| crystal | symmetry | system | theory | remark | charge-state transition level (0/−1) referenced to the VBM [eV] |
|---|---|---|---|---|---|
| Sc2O2S | P6_3/mmc, hexagonal | scandium-site vacancy | ML-HSE06 | further charges may be stable | 0.4 |
| Tm2O3 | P-3m1, trigonal | boron at the oxygen position | ML-r²SCAN | further charges may be stable; 4f levels left out | 3.0 |
| KInSiS4 | Cmcm, orthorhombic | sulfur-site vacancy | ML-DD-RSH-CAM | further charges may be stable | 3.4 |
| Na3BP2 | P2_1/c, monoclinic | beryllium at the boron position | ML-r2SCAN with HSE06 band edges | further charges may be stable | 0.6 |
| Sc2Mo3O12 | Pbcn, orthorhombic | mercury at the oxygen position | ML-r2SCAN with HSE06 band edges | further charges may be stable | 4.4 |
| Mg2SnGeN4 | Pmn21 | Sr on Sn's site | ML-r2SCAN with HSE06 band edges | further charges may be stable | 1.0 |
| Sb2S6O21 | P-1, triclinic | calcium at the antimony position | ML-HSE06 | further charges may be stable | 0.9 |
| ScAuSn | F-43m | Al on Sn's site | ML-r2SCAN with HSE06 band edges | further charges may be stable | 0.0 |
| GeIrSe | P2_1, monoclinic | fluorine at the selenium position | ML-HSE06 | further charges may be stable | 0.7 |
| double perovskite Sr2DyNbO6 | - | tin at the dysprosium position | ML-DD-RSH-CAM | further charges may be stable; 4f levels left out | 5.6 |
| CaSiN2 | Pbca | Co on Ca's site | ML-r2SCAN with HSE06 band edges | further charges may be stable | 2.6 |
| GaSe | R3m, rhombohedral | zinc at the selenium position | ML-r2SCAN+rVV10 with HSE06 band edges | further charges may be stable | 0.9 |